Q: What does ML-HSE06+SOC give for the InAs1−xPx (x = 0.8125)/InAs1−xPx (x = 0.375) heterojunction grown on GaSb(001) (remark: this method failed a lab check)?
A: The hole barrier from the first layer into the second is -0.1 eV.